Estimates, from a fitted model

ML-estimated band-gap energy [electron volts]:
K2NbNiS4: 1.74
AgAuSe4: 0.67
AlSe3Y: 2.49
KO4PbRb3: 2.26
Rb2S10Sc2Sn3: 2.05
Bi2Pb6S15Te4Tl8: 0.95
Ca6O5Se: 5.01
Sc0.18Ga0.82N: 3.53
CuKS3Si: 2.88
Sr0.6Ba0.4H2: 3.59
IrN2S: 1.46
Sn0.8Pb0.2O2 [P42/mnm, #136]: 3.01
Mg0.99Cd0.01Br2: 6.14
GdS6Y3: 2.13
Ge2Hg3Na2Se8: 2.02
Ge0.1Sn0.9Sb4Te7: 0.34